Estimates from a network trained on simulations for real and hypothetical materials (not simulated directly)

[ML-DD-RSH-CAM] BaGeTeO6 (P-6c2), N on O's site (remark: further charges may be stable): charge-state transition level (+1/0) referenced to the VBM = 2.73 eV
[ML-HSE] Rb3SmSb2 (Cmce), Sm-on-Sb antisite defect (remark: further charges may be stable; 4f levels left out): charge-state transition level (+1/0) referenced to the VBM = 0.84 eV
[ML-DD-RSH-CAM] ordered Ga1.5Al0.5O3 (P-1), C at the Ga position (C_{Ga}) (remark: further charges may be stable): charge-state transition level (+1/0) referenced to the VBM = 5.74 eV
[ML-HSE] ordered Zr0.5Ti0.5O2 (P2/c), Nb at the Ti position (Nb_{Ti}) (remark: further charges may be stable): charge-state transition level (+1/0) referenced to the VBM = 3.85 eV
[ML-HSE] BiAl(BO3)2 (C2), missing O atom (V_{O}) (remark: further charges may be stable): charge-state transition level (+1/0) referenced to the VBM = 2.89 eV
[ML-HSE] RbY3F10 (Fm-3m), interstitial F (F_{i}) (remark: further charges may be stable): charge-state transition level (+1/0) referenced to the VBM = 0.64 eV
[ML-r2SCAN with HSE06 band edges] SrAl2O4 (P21), Cr on Al's site (remark: further charges may be stable): charge-state transition level (+1/0) referenced to the VBM = 3.72 eV
[ML-r2SCAN with HSE06 band edges] Ag10Si4O13 (P-1), Cl at the O position (Cl_{O}) (remark: further charges may be stable): charge-state transition level (+1/0) referenced to the VBM = 1.56 eV
[ML-HSE] KLaTi2O6 (C2/c), missing K atom (V_{K}) (remark: further charges may be stable): charge-state transition level (+1/0) referenced to the VBM = 0.66 eV
[ML-DD-RSH-CAM] SrBiO2Br (Cmcm), Pb at the Bi position (Pb_{Bi}) (remark: further charges may be stable): charge-state transition level (+1/0) referenced to the VBM = 1.14 eV
[ML-r2SCAN with HSE06 band edges] half-Heusler ZrRhSb, W at the Sb position (W_{Sb}) (remark: further charges may be stable): charge-state transition level (+1/0) referenced to the VBM = 0.62 eV
[ML-r2SCAN with HSE06 band edges] zinc metavanadate (ZnV2O6) (Pbcn), Ni at the Zn position (Ni_{Zn}) (remark: further charges may be stable): charge-state transition level (+1/0) referenced to the VBM = 0.84 eV
[ML-r2SCAN with HSE06 band edges] BaAg2MgV2O8 (P-3), N at the O position (N_{O}) (remark: further charges may be stable): charge-state transition level (+1/0) referenced to the VBM = 1.09 eV
[ML-HSE] ordered Ga0.5Al0.5N (P3m1), Si at the Al position (Si_{Al}) (remark: further charges may be stable): charge-state transition level (+1/0) referenced to the VBM = 4.21 eV
[ML-r2SCAN with HSE06 band edges] YbGdCdSe2O2 (P1), N on O's site (remark: further charges may be stable): charge-state transition level (+1/0) referenced to the VBM = 0.30 eV
[ML-r2SCAN with HSE06 band edges] SrF2 (Fm-3m), Dy on Sr's site (remark: further charges may be stable; 4f levels left out): charge-state transition level (+1/0) referenced to the VBM = 8.18 eV